Surrogate-model predictions

I-42d ZnSiAs2(110) on I-42d MgSiAs2(110) was studied in ML-r2SCAN+rVV10, where its work of separation equals 0.97 J m⁻².
Within ML-r2SCAN+rVV10, ZrGe2 (010) (Cmcm) deposited on YSi2 (101) (I4_1/amd) is found to have a work of separation of 2.37 J m⁻².
Within ML-r2SCAN+rVV10, PtGe (001) (Pnma) deposited on WTe2 (001) (Pmn2_1) is found to have a work of separation of 0.51 J m⁻².
Within ML-r2SCAN+rVV10, BaO2 (001) (I4/mmm) deposited on SrHBr (001) (P4/nmm) is found to have a work of separation of 0.25 J m⁻².
VB (010) (Cmcm) deposited on ThN (100) (Fm-3m) was studied in ML-r2SCAN+rVV10, where its work of separation equals 2.53 J m⁻².
NiAl(110) on MoC(10−11) (tungsten carbide structure) was studied in ML-r2SCAN+rVV10 (remark: this method has passed no lab check, and failed one on pairs that react), where its work of separation equals 3.18 J m⁻².
Within ML-r2SCAN+rVV10, Zr (0001) (P6_3/mmc) deposited on Co2MnGe (100) (Fm-3m) is found to have a work of separation of 4.94 J m⁻².
Ba2Nb5O9 (001) (P4/mmm) deposited on XeF2 (101) (I4/mmm) was studied in ML-r2SCAN+rVV10 (remark: this method failed a lab check: work of separation), where its work of separation equals 4.04 J m⁻².
CaF2 (110) (Fm-3m) deposited on LaCrO3 (100) (Pnma) was studied in ML-r2SCAN+rVV10, where its work of separation equals 1.23 J m⁻².
Within ML-r2SCAN+rVV10, ZrAl3 (001) (I4/mmm) deposited on SrMg2Sb2 (0001) (P-3m1) (remark: this method failed a lab check: work of separation) is found to have a work of separation of 1.15 J m⁻².
P4mm BaTiO3(110) on Pnma Sb2Se3(100) was studied in ML-r2SCAN+rVV10, where its work of separation equals 0.46 J m⁻².
Within ML-r2SCAN+rVV10, CaF2 (110) (Fm-3m) deposited on K2S (110) (Fm-3m) is found to have a work of separation of 0.79 J m⁻².
Within ML-r2SCAN+rVV10, Nb3B2 (110) (P4/mbm) deposited on HfTe2 (0001) (P-3m1) is found to have a work of separation of 1.74 J m⁻².
AgScSe2 (0001) (P-3m1) deposited on WSe2 (0001) (P6_3/mmc) was studied in ML-r2SCAN+rVV10, where its work of separation equals 0.6 J m⁻².
Within ML-r2SCAN+rVV10, Xe (111) (Fm-3m) deposited on GeSb2Te4 (0001) (R-3m) is found to have a work of separation of 0.19 J m⁻².
PdHg (111) (P4/mmm) deposited on InTe (111) (Fm-3m) was studied in ML-r2SCAN+rVV10, where its work of separation equals 1.73 J m⁻².
Within ML-r2SCAN+rVV10, Al (100) (Fm-3m) deposited on NiAs (10-11) (P6_3/mmc) is found to have a work of separation of 2.48 J m⁻².
Within ML-r2SCAN+rVV10, FePt (001) (P4/mmm) deposited on TiO2 (101) (P4_2/mnm) (remark: this method failed a lab check: work of separation) is found to have a work of separation of 2.22 J m⁻².
SrSnO3 (010) (Pnma) deposited on CaS (100) (Fm-3m) was studied in ML-r2SCAN+rVV10, where its work of separation equals 2.06 J m⁻².
BaBiO3 (10-1) (C2/m) deposited on CuAlTe2 (001) (I-42d) was studied in ML-r2SCAN+rVV10, where its work of separation equals 1.04 J m⁻².
NdS (100) (Fm-3m) deposited on GaAs (100) (F-43m) was studied in ML-r2SCAN+rVV10 (remark: this method failed a lab check: work of separation), where its work of separation equals 1.36 J m⁻².
P4/mmm PdHg(101) on Pm-3m BaMoO3(111) was studied in ML-r2SCAN+rVV10, where its work of separation equals 2.31 J m⁻².
TaAs2 (20-1) (C2/m) deposited on NaHF2 (01-12) (R-3m) was studied in ML-r2SCAN+rVV10 (remark: this method failed a lab check: work of separation), where its work of separation equals 0.38 J m⁻².
I4/mmm MoSi2(101) on Pnma LaAsTe(101) was studied in ML-r2SCAN+rVV10 (remark: this method failed a lab check: work of separation), where its work of separation equals 0.98 J m⁻².